Estimated by a model fitted to DFT

We ran ML-estimated r²SCAN+rVV10 on a tetragonal CoSn₂(100)/cuprite Cu₂O(111) junction (remark: this method failed a lab check: work of separation) and found that its work of separation is 1.39 J/m².

When a body-centered cubic Ta(110)/tetragonal TaMoN(001) junction is calculated with ML-estimated r²SCAN+rVV10, the work of separation is 3.05 J/m².